crystal, symmetry, system, functional, ionization potential [eV]
GaIn₂GdAs₄, C2/c, (312̄)-oriented surface, ML-r2SCAN meta-GGA, 4.77
V₂S₅, Pnma, (103)-oriented surface, ML-r2SCAN meta-GGA, 5.75
WPdCsTe₄, I4̄, (100)-oriented surface, ML-r²SCAN+rVV10, 4.65
BeHgTeS, R3m, (112̄0)-oriented surface, ML-r²SCAN+rVV10, 5.31
Zn₆Mn₃O₁₂Bi₂, Cmmm, (110)-oriented surface, ML-r2SCAN meta-GGA, 4.10
GeS₂, P6₃/mmc, (0001)-oriented surface, ML-r²SCAN+rVV10, 6.55
NaMgZnBeScSe5, P1, (-131) surface, ML-r²SCAN+rVV10, 5.73
InNbO4, C2/m, (001) surface, ML-r2SCAN meta-GGA, 6.92
Gd₂Na₂B₂TeO₁₀, P2₁/c, (001)-oriented surface, ML-r²SCAN+rVV10, 5.51
Sc3LaO6, Pnma, (021) surface, ML-r²SCAN+rVV10, 6.11
Rb2Se3, Cmc21, (110) surface, ML-r²SCAN+rVV10, 4.06
KRb2LuTe3, C2/m, (11-1) surface, ML-r2SCAN meta-GGA, 4.11